Machine-learning estimates, not calculations

- film of tetragonal Fe2B(101) on tetragonal MnPd(001): estimated r²SCAN+rVV10 work of separation 4.03 J/m²
- Pnma SrCO3(100) on R-3c Cr2O3(0001): estimated r²SCAN+rVV10 work of separation 1.11 J/m²
- film of cubic CaTe(100) on tetragonal SnO2(100): estimated r²SCAN+rVV10 work of separation 0.64 J/m²
- film of L12 HfIr3(100) on tetragonal Ni3P(110): estimated r²SCAN+rVV10 work of separation 3.99 J/m²